{"formula": "crystalline ScWN2 deposited on HfO2, with 7 O/nm² at the interface", "xc": "ML-r2SCAN meta-GGA", "remark": "a learned potential made the glass; this method failed a lab check", "eWF [eV]": 4.7}